Rough figures, taken from calculations and perturbed at random

With approximate HSE06, we obtain for interstitial F next to interstitial H in monoclinic HfO2 (remark: F_i–H_i can rearrange into a lower defect; F_i(+1) can rearrange into a lower defect; F_i can rearrange into a lower defect) a binding energy (positive if they attract) (Fermi level at the host's own trapped hole's level) of -0.18 eV.